Estimated by a model fitted to DFT

Within estimated HSE06, P on the Hf site paired with a Fe_i interstitial in monoclinic HfO2 (P21/c) (remark: shallow levels aren't counted) is found to have a transition level below conduction band (+4/+3) of 4.22 eV.
The V_O defect with Ba substituting for Al as its nearest neighbour in theta-Al2O3 (C2/m) was studied in ML-predicted HSE06, where its energy lowering upon pairing, Ba_Al(-1) + v_O(0) → Ba_Al–v_O(-1) equals 1.23 eV.
Within surrogate HSE, the complex formed by a Ba dopant on a Zr site and vanadium in an interstitial position in m-ZrO2 is found to have a binding energy of the complex (positive = bound) for Ba_Zr^2- + vanadium_i^3+ -> (Ba_Zr-vanadium_i)^+ of 1.74 eV.
The C_N-Sr_Ga complex in hexagonal GaN was studied in ML-HSE06, where its neutral-state association energy equals 0.84 eV.